Surrogate-model predictions

Calculations on hexagonal Zr(10-11) grown on rhombohedral CsGeI₃(11-20) with surrogate r2SCAN+rVV10 (remark: this method failed a lab check: work of separation) yield an ideal work of separation of 2.1 J/m2.
Calculations on cubic CdSe(100) grown on tetragonal Sr₂ZnN₂(001) with surrogate r2SCAN+rVV10 yield an ideal work of separation of 0.8 J/m2.
With surrogate r2SCAN+rVV10, we obtain for tetragonal PtS(101) grown on cubic Ba₂MgWO₆(100) an ideal work of separation of 0.9 J/m2.
Calculations on CsCl-type TmTl(110) grown on C15 NdMg₂(100) with surrogate r2SCAN+rVV10 yield an ideal work of separation of 1.8 J/m2.
With surrogate r2SCAN+rVV10, we obtain for bcc Li(110) grown on layered LiNbO₂(0001) (remark: this method failed a lab check: work of separation) an ideal work of separation of 1 J/m2.
With surrogate r2SCAN+rVV10, we obtain for cubic ScB₁₂(111) grown on trigonal CaI₂(0001) (remark: this method failed a lab check: work of separation) an ideal work of separation of 0.3 J/m2.
With surrogate r2SCAN+rVV10, we obtain for Al3Sc(111) on Nb-ended Nb2AlC(0001) (211 MAX structure) (remark: this method has passed no lab check, and failed one on pairs that react) an ideal work of separation of 3.9 J/m2.
With surrogate r2SCAN+rVV10, we obtain for trigonal Ti₃O(0001) grown on cubic PrB₆(111) an ideal work of separation of 3.7 J/m2.
With surrogate r2SCAN+rVV10, we obtain for orthorhombic Cd₂GeAs₄(001) grown on rhombohedral BaNiF₆(10-10) an ideal work of separation of 0.9 J/m2.
Calculations on tetragonal HgCdTe₂(001) [zincblende (100)] grown on cubic Ag₂O(100) with surrogate r2SCAN+rVV10 yield an ideal work of separation of 1.1 J/m2.
With surrogate r2SCAN+rVV10, we obtain for cubic GeTe(100) grown on cubic Ge(111) an ideal work of separation of 1.3 J/m2.
Calculations on cubic HfW₂(111) grown on tetragonal LaCuOS(001) with surrogate r2SCAN+rVV10 (remark: this method failed a lab check: work of separation) yield an ideal work of separation of 3.7 J/m2.
Calculations on Im-3m V(100) on P42/mnm GeO2(100) with surrogate r2SCAN+rVV10 (remark: this method failed a lab check: work of separation) yield an ideal work of separation of 5.2 J/m2.
Calculations on cubic RuAl(100) grown on β′-TaRu(110) with surrogate r2SCAN+rVV10 yield an ideal work of separation of 6.2 J/m2.
With surrogate r2SCAN+rVV10, we obtain for L12 ThRh₃(111) grown on fcc Cu(110) an ideal work of separation of 3.4 J/m2.
Calculations on cubic RuAl(110) grown on orthorhombic SrNbO₃(010) with surrogate r2SCAN+rVV10 yield an ideal work of separation of 3.1 J/m2.
Calculations on C15 YRh₂(111) grown on tetragonal Hf₂Ge(112) with surrogate r2SCAN+rVV10 yield an ideal work of separation of 4.6 J/m2.
With surrogate r2SCAN+rVV10, we obtain for cubic LaRu₂(100) grown on cubic Mo₃Ga(100) an ideal work of separation of 4.4 J/m2.
Calculations on rhombohedral RbIO₃(11-20) grown on monoclinic Ga₂O₃(100) with surrogate r2SCAN+rVV10 yield an ideal work of separation of 0.5 J/m2.
With surrogate r2SCAN+rVV10, we obtain for hexagonal ZrB₂(0001) grown on orthorhombic KAuO₂(010) (remark: this method failed a lab check: work of separation) an ideal work of separation of 0.5 J/m2.
Calculations on I4/mmm In(001) on P6/mmm ZrB2(0001) with surrogate r2SCAN+rVV10 yield an ideal work of separation of 2.9 J/m2.
Calculations on rutile RuO₂(100) grown on cubic TiIr₃(110) with surrogate r2SCAN+rVV10 yield an ideal work of separation of 3.4 J/m2.
With surrogate r2SCAN+rVV10, we obtain for orthorhombic SrZnO₂(001) grown on tetragonal Bi₂O₂Se(101) an ideal work of separation of 0.7 J/m2.
Calculations on Ti(0001) on V2C(111) (ζ-Fe2N structure) with surrogate r2SCAN+rVV10 (remark: this method has passed no lab check, and failed one on pairs that react) yield an ideal work of separation of 4.6 J/m2.